Surrogate-model predictions

formula  functional  remark  result
NiAl (110) [Pm-3m]/CoPt (101) [P4/mmm] interface  ML-r2SCAN+rVV10  -  work of separation per unit area 3.94 J/m^2
FeAl6 (100) [Cmcm]/InGaSb2 (112) [P-4m2] [zincblende (110)] interface  ML-r2SCAN+rVV10  this method failed a lab check: work of separation  work of separation per unit area 1.24 J/m^2
Al (111) [Fm-3m]/HoS (100) [Fm-3m] interface  ML-r2SCAN+rVV10  -  work of separation per unit area 1.23 J/m^2
P6/mmm SrPd5(10-10) on P-31m Ta2N(11-2-1)  ML-r2SCAN+rVV10  -  work of separation per unit area 4.36 J/m^2
YPt2 (100) [Fd-3m]/HfW2 (100) [Fd-3m] interface  ML-r2SCAN+rVV10  -  work of separation per unit area 5.25 J/m^2
Ta4AlC3 (0001) [P63/mmc]/WS2 (0001) [P63/mmc] interface  ML-r2SCAN+rVV10  this method failed a lab check: work of separation  work of separation per unit area 1.93 J/m^2
TaN (100) [Fm-3m]/KH (100) [Fm-3m] interface  ML-r2SCAN+rVV10  this method failed a lab check: work of separation  work of separation per unit area 0.75 J/m^2
Ni (001) bonded to PdSi (011) (MnP type)  ML-r2SCAN+rVV10  this method has passed no lab check, and failed one on pairs that react  interface separation energy 3.74 J/m^2
W2C (101) [Pbcn]/Co2AlSi2 (11-20) [P-3m1] interface  ML-r2SCAN+rVV10  -  work of separation per unit area 3.82 J/m^2
Hf2N2S (01-11) [P-3m1]/ZnSnF6 (01-12) [R-3] interface  ML-r2SCAN+rVV10  -  work of separation per unit area 0.71 J/m^2
NbAs (101) [I41md]/SrMg (110) [Pm-3m] interface  ML-r2SCAN+rVV10  -  work of separation per unit area 2.21 J/m^2
RuAl (100) [Pm-3m]/V3Si (100) [Pm-3n] interface  ML-r2SCAN+rVV10  -  work of separation per unit area 6.12 J/m^2
Li (110) bonded to Y-terminated YB2 (11−21) (aluminium diboride type)  ML-r2SCAN+rVV10  this method has passed no lab check, and failed one on pairs that react  interface separation energy 1.35 J/m^2
LaMg3 (111) [Fm-3m]/K (110) [Im-3m] interface  ML-r2SCAN+rVV10  -  work of separation per unit area 0.65 J/m^2
Fm-3m Rh(111) on R-3m RbHoSe2(10-14)  ML-r2SCAN+rVV10  this method failed a lab check: work of separation  work of separation per unit area 1.55 J/m^2
I41/amd Mo2N(101) on Pm-3m ThRh3(111)  ML-r2SCAN+rVV10  -  work of separation per unit area 4.23 J/m^2
CsAuCl3 (112) [I4/mmm]/Rb2TeCl6 (110) [Fm-3m] interface  ML-r2SCAN+rVV10  -  work of separation per unit area 0.18 J/m^2
LuIr2 (111) [Fd-3m]/Rb2Te (111) [Fm-3m] interface  ML-r2SCAN+rVV10  this method failed a lab check: work of separation  work of separation per unit area 0.93 J/m^2
Ni3Si (110) [Pm-3m]/MoO2 (100) [P21/c] interface  ML-r2SCAN+rVV10  -  work of separation per unit area 2.22 J/m^2
Si3Ge (112) [P-4m2] [diamond structure (110)]/ZrCoBi (110) [F-43m] interface  ML-r2SCAN+rVV10  -  work of separation per unit area 2.36 J/m^2
Fm-3m NdTe(100) on Pm-3m YMg(110)  ML-r2SCAN+rVV10  -  work of separation per unit area 1.21 J/m^2
ScSi (010) [Cmcm]/SrS (100) [Fm-3m] interface  ML-r2SCAN+rVV10  this method failed a lab check: work of separation  work of separation per unit area 0.61 J/m^2
Nb3Al2C (100) [P4132]/OsAl2 (001) [I4/mmm] interface  ML-r2SCAN+rVV10  this method failed a lab check: work of separation  work of separation per unit area 3.73 J/m^2
Pbam PbZrO3(001) on P4/nmm SrHBr(001)  ML-r2SCAN+rVV10  -  work of separation per unit area 0.55 J/m^2